amorphous Ga38Sb25Te30Se7
functional: ML-r2SCAN with HSE06's shift
remark: a learned potential made the glass; this method failed a lab check
predicted optical band gap (Tauc): 0.66 eV

ThOSe (space group No. 129)
functional: ML-r²SCAN
electron effective mass m*: 0.43 m_0

K3BiP2O8 (space group P212121)
functional: ML-r2SCAN+rVV10
hole mass: 6.8 m_0

Rb2Zn5As4 (space group No. 63)
functional: ML-DD-r2SCANH with spin-orbit coupling
predicted band gap E_g: 0.97 eV

amorphous B61H32N7 at 2.025 g/cm³
functional: ML-r2SCAN+rVV10
remark: a learned potential made the glass
formation energy per atom (E_form): -0.03 eV per atom

Rb2PbS2(130) slab (space group No. 72)
functional: ML-r²SCAN
surface formation energy: 0.18 J/m^2

CaTe(100) (Fm-3m)/LiCoO2(10-14) (R-3m) stack
functional: ML-r2SCAN+rVV10
remark: this method failed a lab check
ideal work of separation: 0.68 J/m^2

Mn5Si3 on c-BN(001)
functional: ML-r2SCAN with HSE06 band edges
remark: this method failed a lab check
φ_Bn: 3.17 eV

Ga4SnGe2S (space group I-4)
functional: ML-r²SCAN
electronic part of the relative permittivity at the r²SCAN level: 15.6

Ca2HfSe4 (space group Fddd), (001) surface, from the bulk band edges
functional: ML-HSE06
ionization potential (IP): 5.92 eV

Ba3HfO5 (space group No. 5)
functional: ML-r²SCAN
predicted band gap E_g: 3.45 eV

BaGeSiS4 (space group No. 11), substitutional antimony on the germanium site (SbGe)
functional: ML-r2SCAN+rVV10 with HSE06 band edges
remark: further charges may be stable
(+/0) CTL above the VBM: 2.13 eV

ZnCr3Pt8Au(10-11) slab (space group No. 166)
functional: ML-r²SCAN
workfunction: 4.82 eV

ZnGa4P4S (space group No. 160)
functional: ML-G0W0 with spin-orbit coupling
predicted band gap E_g: 2.53 eV

amorphous SiO2/HfO2 with an oxide layer of 50% Al and 50% Sn
functional: ML-r²SCAN
remark: a learned potential made the glass; this method failed a lab check; the HfO2 is largely crystalline
threshold voltage shift: 0.047 V

Li2BaMnV2O8 (space group P-3)
functional: ML-r2SCAN+U and HSE06
total (electronic + ionic) dielectric constant: 11.1

PrAg3S3 (space group No. 162)
functional: ML-r2SCAN+rVV10
shear elastic modulus: 18.4 GPa

LaScGe2O7 (space group No. 14)
functional: ML-r²SCAN
shear elastic modulus: 52 GPa

solid solution of germanium in nickel at a temperature of 400 K
functional: ML-r²SCAN
grain boundary segregation free energy: -0.39 eV

Sr9Hf3Zr4Si2N18(10-1) slab (space group No. 13), from the bulk band edges
functional: ML-r²SCAN
ionization potential (IP): 2.89 eV

fcc Cu, dilute limit of Co doping
functional: ML-r²SCAN
enthalpy of solution from the pure element: 0.53 eV

Zr3Nb8Ga5Fe12Rh10 (space group No. 156)
functional: ML-r²SCAN
plasma energy ħω_p: 1.70 eV

BaNdSnAuSe6 (space group No. 9)
functional: ML-r2SCAN+rVV10
hole mass: 1.07 m_0

Fe in Cu at 500 K
functional: ML-r²SCAN
grain boundary segregation free energy: -0.15 eV

NbSn2 on top of CdS(10-10)
functional: ML-r²SCAN
interfacial energy per unit area (γ_int): 0.67 J/m^2

BaMoO4 (space group No. 88), hydrogen interstitial (H_i)
functional: ML-DD-RSH-CAM
remark: further charges may be stable
(0/−) CTL above the VBM: 6.25 eV

CuSi23 (space group Pm-3n), (211) surface
functional: ML-r²SCAN
surface formation energy: 1.23 J/m^2

TiN(001)/CeO2(111)
functional: ML-r2SCAN+rVV10
remark: this method failed a lab check
ideal work of separation: 1.58 J/m^2

PrMoGe(210) slab (space group No. 62)
functional: an ML model of the study of adsorption in HSE06+D4 (starting from r2SCAN's structures)
E_ads of CO (HSE06+D4): -2.59 eV

In2AlAsP2 (space group P2)
functional: ML-DD-r2SCANH with spin-orbit coupling
predicted band gap E_g: 1.88 eV

solid solution of tin in palladium at a temperature of 900 K
functional: ML-r²SCAN
grain boundary segregation free energy: -0.22 eV

WFe2Ni(101) slab (space group No. 123)
functional: ML-r²SCAN
workfunction: 4.42 eV